Crystal, Symmetry, Case, Functional, ΔE_f [eV]
ordered Sb₂Se₀.₇₅S₂.₂₅, "P1̄, No. 2", "neutral Se vacancy defect (Vac_{Se}), selenium chemical potential at its upper limit", ML-r²SCAN+rVV10, 1.64